* germanium(IV) nitride (P6$_{3}$/m, #176), sulfur replacing nitrogen: ML-r²SCAN with HSE06 band edges (remark: further charges may be stable) (0/+) defect level above the top of the valence band 3.29 eV
* KBiSe$_{2}$(11$\bar{1}$) (C2/c, #15): ML-r²SCAN+rVV10 valence band maximum below the vacuum level 4.61 eV
* CaGeS$_{2}$ (R$\bar{3}$m, #166): ML-r²SCAN+rVV10, quasi-harmonic to first order r2SCAN-calculated average linear thermal expansivity at T = 300 K 22.5 ppm/°C
* C$_{8}$H$_{7}$KO$_{2}$S (P2$_{1}$/c, #14): ML-r²SCAN+rVV10 estimated band-gap energy 3.12 eV
* amorphous Y42Si40Ge15B3 oxynitride with 34% N: ML-r²SCAN+rVV10 (remark: a learned potential made the glass) E$_{form}$ -2.52 eV atom⁻¹
* monolayer PtTe2 on Cd(10-10): ML-r²SCAN+rVV10 unrelaxed W$_{sep}$ 0.52 J/m²
* Fm-3m NaBr(100) on P21/m Zn3Mo2O9(001): ML-r²SCAN+rVV10 (remark: this method failed a lab check) ideal work of separation 0.53 J/m²
* TlMnNpTe3 (P21/m): ML-r²SCAN+rVV10 estimated band-gap energy 0.80 eV
* SrGa2O(BO3)2 (R32): ML-DFT (r2SCAN) m$_{e}$* 0.53 m0
* Ba$_{10}$VZn$_{6}$AgO$_{19}$ (P$\bar{1}$, #2), interstitial silver: ML-hybrid DFT (HSE06) (remark: further charges may be stable) (-/0) defect level above the top of the valence band 2.56 eV
* GdNiSc$_{2}$ (Cm, #8): ML-DFT (r2SCAN) modulus of rigidity (G) 25.0 GPa
* In0.9375Ga0.0625As/In0.5Al0.5As on MgTe(001): ML-HSE06 with spin–orbit coupling (remark: this method failed a lab check) ΔE$_{c}$ (second layer relative to the first layer) 0.61 eV
* CuNiSbS$_{3}$ (Amm2, #38): ML-hybrid DFT (HSE06) estimated band-gap energy 1.16 eV
* TiNb$_{6}$Rh(111) (Cmmm, #65): ML-DFT (r2SCAN) E$_{vac}$ − E$_{F}$ 3.86 eV
* FrKAl2O4 (P21): ML-DFT (r2SCAN) formation energy -2.75 eV atom⁻¹
* monolayer MoSe2 on VTe2: ML-r²SCAN+rVV10 unrelaxed W$_{sep}$ 0.30 J/m²